Estimates, from a fitted model

# ML-estimated static dielectric constant ε_s; ML-estimated formation enthalpy [eV/atom]; ML-estimated shear modulus [GPa]; ML-estimated highest optical mode frequency [wavenumbers]; ML-estimated compression modulus [GPa]
Rb12P2Cu2Zn2O15: 7.5, -1.89, 14.7, 950, 37.8
SnCr12O20: 13.5, -2.31, 110, 700, 221
Ba1.92Nd0.04Ce0.04S0.4Pd0.6Si2O7: 8.2, -2.97, 34.1, 1100, 82
Li2PdBr4: 6.7, -1.26, 9.4, 330, 17.4
Ti0.23Sn0.77PbO3: 162, -1.82, 51, 770, 106
Ba2YbNbCe0.0176La0.0004O6.04: 34.5, -3.46, 72, 760, 138
Mg0.3Co0.7O (Fm-3m): 12.8, -1.84, 79, 480, 171
Sr2Cu(ClSe)2 (I4/mmm): 11.3, -1.89, 19.5, 260, 44.4